Surrogate-model predictions

We ran ML-estimated r²SCAN+rVV10 on platinum(001) deposited on hafnium silicate (101) (zircon structure) (remark: this method failed a lab check: a work of adhesion's change between two substrates) and found that its work of separation is 1.5 J/m². We ran ML-estimated r²SCAN+rVV10 on a ditantalum boride (211) [I4/mcm]/lithium iodide (100) [Fm-3m] junction (remark: this method failed a lab check: work of separation) and found that its work of separation is 0.8 J/m². When a dicobalt boride (101) [I4/mcm]/copper(I) sulfide (101) [P43212] junction is calculated with ML-estimated r²SCAN+rVV10 (remark: this method failed a lab check: work of separation), the work of separation is 2.5 J/m². We ran ML-estimated r²SCAN+rVV10 on CuZn(110) deposited on zirconium carbide (001) (rock salt structure) (remark: this method has passed no lab check, and failed one on pairs that react) and found that its work of separation is 2.3 J/m². We ran ML-estimated r²SCAN+rVV10 on a CdZnTe2(100) [P-4m2] [zincblende (110)]/gallium antimonide (110) [F-43m] junction and found that its work of separation is 1 J/m². When a molybdenum(110) [Im-3m]/lanthanum niobate (010) [C2/c] junction is calculated with ML-estimated r²SCAN+rVV10 (remark: this method failed a lab check: work of separation), the work of separation is 1.3 J/m². When a Hf3Te2(001) [I4/mmm]/barium fluoride (111) [Fm-3m] junction is calculated with ML-estimated r²SCAN+rVV10 (remark: this method failed a lab check: work of separation), the work of separation is 0.3 J/m². When a Cu2ZnSiTe4(110) [I-42m]/barium zinc fluoride (010) [Cmc21] junction is calculated with ML-estimated r²SCAN+rVV10, the work of separation is 0.4 J/m². We ran ML-estimated r²SCAN+rVV10 on F-43m GaN(110) on Fm-3m Li3Sb(100) and found that its work of separation is 2 J/m². When a HfRu(100) [Pm-3m]/CZTSe(100) [I-4] junction is calculated with ML-estimated r²SCAN+rVV10 (remark: this method failed a lab check: work of separation), the work of separation is 2.7 J/m². We ran ML-estimated r²SCAN+rVV10 on an AuSn(0001) [P63/mmc]/potassium(111) [Im-3m] junction and found that its work of separation is 1.3 J/m². When rhodium(001) deposited on Zr-terminated calcium zirconate (010) (orthorhombic perovskite structure) is calculated with ML-estimated r²SCAN+rVV10 (remark: this method failed a lab check: a work of adhesion's change between two substrates), the work of separation is 1.8 J/m². When a zirconium monogermanide (010) [Pnma]/calcium pyrotantalate (110) [Fd-3m] junction is calculated with ML-estimated r²SCAN+rVV10 (remark: this method failed a lab check: work of separation), the work of separation is 1.1 J/m². When a Pd2B(101) [Pnnm]/copper(111) [Fm-3m] junction is calculated with ML-estimated r²SCAN+rVV10, the work of separation is 2.9 J/m². We ran ML-estimated r²SCAN+rVV10 on a BaZrN2(001) [P4/nmm]/PtGeSe(010) [Pca21] junction and found that its work of separation is 0.7 J/m². When lead(001) deposited on titanium monoboride (101) (FeB structure) is calculated with ML-estimated r²SCAN+rVV10 (remark: this method has passed no lab check, and failed one on pairs that react), the work of separation is 1.8 J/m².